Values estimated by a neural network.

1. CdZnTe2 (P3m1), Cd migration by the vacancy mechanism, charge: 2, path: the easiest: ML-r2SCAN on a learned potential's paths diffusion energy barrier 0.98 eV